# Machine-learning estimates for known or invented materials

- BaSr₇Ac₈Rh₈O₄₈ (P-6): ML-r²SCAN incompressibility 102 GPa
- Ti₂Pd on an AlGaN₂(0001) substrate: ML-r²SCAN with HSE06 band edges (remark: this method failed a lab check) n-SBH 0.89 eV